# Values estimated by a neural network (not first-principles results)

Q: What does ML-r²SCAN+rVV10 give for amorphous Si53Ni23H18O6 at 2.135 g/cm³ (remark: a learned potential made the glass)?
A: The E is 93 GPa.

Q: What does ML-r²SCAN+rVV10 give for single-layer GeSe on a Re(0001) electrode?
A: The unrelaxed W_sep is 2.69 J m⁻².

Task: estimate the ML-r²SCAN+rVV10 with HSE06 band edges result for a BaF2(111)/ScAl3C3(0001) heterostructure.
Answer: valence band offset (BaF2 relative to ScAl3C3) -6.99 eV

Task: estimate the ML-r²SCAN result for Sr2YSnO6 in P21/c.
Answer: E_f -2.77 eV/atom

Task: estimate the ML-r²SCAN result for Ba2 Hf1 N5 Tc1 in Cmc21.
Answer: electronic part of the relative permittivity (εel) 7.09

Task: estimate the ML-r²SCAN, without spin-orbit coupling, over all directions result for Co2 Li1 O10 P3 in P4.
Answer: me* 40 m_0

Q: What does ML-r²SCANh give for Al1 Na8 Rh7 S16 in C2/m?
A: The predicted energy gap is 2.02 eV.

Q: What does ML-r²SCAN+rVV10 give for the neutral Se vacancy in In4 Se4 Sn1 in Pa-3 (Se-rich chemical potentials)?
A: The defect formation energy is 2.38 eV.

Task: estimate the ML-r²SCAN result for F6 Mg1 Sn1 Zn1 in P312.
Answer: electronic part of the relative permittivity (εel) 2.62

Task: estimate the ML-r²SCAN result for the (100) surface of TlNd2NaS4 in Cmcm (from the bulk band edges) (remark: 4f levels left out).
Answer: ionisation energy 5.08 eV

Task: estimate the ML-r²SCAN result for aluminum containing dissolved boron at 400 kelvin.
Answer: segregation free energy at grain boundaries (ΔF_seg) -0.88 eV

Task: estimate the ML-r²SCAN result for Cd3 Rh4 Sc1 in I4/mmm.
Answer: ħω_p 4.79 eV

Task: estimate the ML-r²SCAN with HSE06 band edges result for Cl on O's site in SrMoO4 in P21/c (remark: further charges may be stable).
Answer: transition level ε(0/+) measured from the VBM 3.98 eV

Q: What does ML-r²SCAN give for Mn1 Ni2 Rh1 in Pnma?
A: The E_f is -0.16 eV/atom.

Q: What does ML-r²SCAN give for the (103) surface of ScRu2Ge in I4/mmm?
A: The E_vac − EF is 3.86 eV.

Q: What does ML-r²SCAN give for Au3 In2 Tb1 in P63/mmc?
A: The elastic shear modulus is 26.8 GPa.